formula & symmetry & theory & shear wave velocity [km/s] \\
\hline
SrCo4Si12 & Im-3, cubic & ML-DFT (r2SCAN) & 3.68 \\
Ca2ZnAsP & Cmc21, orthorhombic & ML-r²SCAN+rVV10 & 3.17 \\
Y5MgAl6 & Immm, orthorhombic & ML-DFT (r2SCAN) & 3.05 \\
ZrNi4Zn2Al & P4/mmm, tetragonal & ML-DFT (r2SCAN) & 2.42 \\
Sc5P3 & P63/mcm, hexagonal & ML-DFT (r2SCAN) & 4.40 \\
Ca5Sr2Al & I4/mcm & ML-DFT (r2SCAN) & 2.23 \\
SrIr6GeAs3 & P-6m2, hexagonal & ML-DFT (r2SCAN) & 2.25 \\
SrLa2Se4 & I-42d, tetragonal & ML-r²SCAN+rVV10 & 2.37 \\
SrLu4Te8 & R-3m, rhombohedral & ML-r²SCAN+rVV10 & 1.60 \\
Eu3Rh2 & R-3, rhombohedral & ML-DFT (r2SCAN) & 1.46 \\
WScPt & Imm2, orthorhombic & ML-DFT (r2SCAN) & 2.46 \\
Cs2LiAsO4 & Cmc21 & ML-DFT (r2SCAN) & 1.71 \\
NiRuIrPt & P4mm, tetragonal & ML-DFT (r2SCAN) & 3.05 \\
BaSrBiSbO6 & P-1, triclinic & ML-DFT (r2SCAN) & 2.85 \\
TiGa7 & C2, monoclinic & ML-DFT (r2SCAN) & 2.28 \\
Y2TiNi3Co4 & P-4m2, tetragonal & ML-DFT (r2SCAN) & 2.53 \\
Ta18Ge4S9I3 & Cm, monoclinic & ML-DFT (r2SCAN) & 1.84 \\
WRuIr2 & Cmcm, orthorhombic & ML-DFT (r2SCAN) & 3.39 \\
Mg2Ag2Hf & P4/mbm, tetragonal & ML-DFT (r2SCAN) & 2.12 \\
RbSn & I41/acd, tetragonal & ML-DFT (r2SCAN) & 1.42 \\
PrSeF & P4/nmm, tetragonal & ML-r²SCAN+rVV10 & 2.68 \\
Ac2SrRhO6 & C2/m, monoclinic & ML-r²SCAN+U & 2.26 \\
Sr2TmReO6 & Fm-3m, cubic & ML-DFT (r2SCAN) & 3.02 \\
BaV3O8 & P21/m, monoclinic & ML-r²SCAN+U & 2.79 \\